ML estimates (not simulated directly)

1. R-3c GaF3(01-12) on P42/nmc HfO2(001): ML-r2SCAN+rVV10 with HSE06 band edges conduction band offset E<sub>c</sub>(GaF<sub>3</sub>) − E<sub>c</sub>(HfO<sub>2</sub>) -1.07 eV
2. monoclinic CsO<sub>6</sub>RbV<sub>2</sub> (space group C2/c): ML-r2SCAN shifted to the HSE06 gap predicted excess of the optical onset over the energy gap 0.048 eV
3. orthorhombic Co<sub>2</sub>GaTb<sub>2</sub> (space group Immm): ML-r2SCAN electronic density of states at the Fermi level N(E<sub>F</sub>) 0.62 per eV per atom
4. hexagonal BaIrZn (space group P-6m2): ML-r2SCAN+rVV10 quasi-static Q<sub>LSPR</sub> (−ε<sub>1</sub>/ε<sub>2</sub>) at 633 nm 0.04
5. cubic Ca<sub>4</sub>In<sub>4</sub>NiSn (space group P-43n): ML-r2SCAN maximum sphere-projected spin moment 0.47 Bohr magnetons
6. Pr3Si2O8Cl (space group P2/m): ML-r2SCAN shifted to the HSE06 gap energy at which direct absorption first reaches 10 per micrometre 7.12 eV
7. orthorhombic KRbSe (space group Pnma): ML-HSE06 sub-gap reflectivity R 0.087
8. orthorhombic BaSbSr (space group Cmcm): ML-r2SCAN+rVV10 imaginary part of the interband dielectric function at 0.5 eV 2.66
9. orthorhombic HfO<sub>5</sub>Sr<sub>3</sub> (space group Pnma): ML-r2SCAN shifted to the HSE06 gap birefringence at a wavelength of 589 nm 0.0229
10. tetragonal Ba<sub>8</sub>CuIr<sub>4</sub>Zr<sub>3</sub> (space group I-4): ML-r2SCAN+rVV10 energy of the lowest plasmon mode 8.6 eV
11. Cs2ZrCdAg2Br10 (space group R-3): ML-r2SCAN+rVV10 shifted to the HSE06 gap absorption coefficient at 589 nm from direct transitions 0.0 per μm
12. SbMnGeO6 (space group P-31c): ML-r2SCAN+U effective mass of conduction electrons within the a–b plane 1.57 m_e
13. Rb3Cu5Se5 (space group Cmcm): ML-r2SCAN+rVV10 energy of the lowest plasmon mode 1.1 eV
14. Y2ZnAu (space group Imm2): ML-r2SCAN imaginary part of the interband dielectric function at 3 eV 8.4
15. monoclinic C<sub>4</sub>H<sub>6</sub>O<sub>7</sub>Sr (space group P2<sub>1</sub>): ML-r2SCAN vibrational Helmholtz free energy at 298 K 160 meV per atom
16. tetragonal Fe<sub>6</sub>Mg<sub>6</sub>PtRu<sub>2</sub>Ti<sub>3</sub> (space group P4/mmm): ML-r2SCAN mean-field ordering temperature 1017 K
17. RbNaPd2O2F6 (space group Pbam): ML-r2SCAN+U shifted to the HSE06 gap predicted excess of the optical onset over the energy gap 0.144 eV
18. tetragonal InLa<sub>2</sub>Ni<sub>7</sub> (space group I4/mmm): ML-r2SCAN elastic constant C<sub>44</sub> 41.0 GPa
19. tetragonal AgK<sub>7</sub>O<sub>24</sub>Sb<sub>2</sub>Ta<sub>6</sub> (space group P4mm): ML-r2SCAN Young's modulus of elasticity 252 GPa
20. hexagonal CsH<sub>4</sub>LiMg (space group P6<sub>3</sub>): ML-r2SCAN shifted to the HSE06 gap V<sub>d</sub> 23.5
21. monoclinic AgH<sub>7</sub>O<sub>3</sub>P<sub>7</sub>S (space group P2<sub>1</sub>/c): ML-r2SCAN + spin-orbit coupling spin-splitting parameter α of the valence band 0.0000 eV Å
22. tetragonal Ag<sub>2</sub>Ba<sub>2</sub>Pd<sub>5</sub>Sb<sub>4</sub>Te<sub>8</sub> (space group P4/nmm): ML-r2SCAN+rVV10 dip reflectivity R<sub>dip</sub> 41.6 %
23. orthorhombic Ca<sub>2</sub>HfO<sub>4</sub> (space group Imma): ML-r2SCAN vibrational Helmholtz free energy at 100 K 59.4 meV per atom
24. orthorhombic HfO<sub>7</sub>Si<sub>2</sub>Sr (space group Cmcm): ML-r2SCAN Fröhlich α (electrons) 2.93